Machine-learning estimates, not calculations

Crystal & Method & Work of separation W_sep [J/m^2] \\
\hline
KErTe2(10-14) [R-3m] on top of CaGa4O7(100) [C2/c] & ML-estimated r²SCAN+rVV10 & 1.18 \\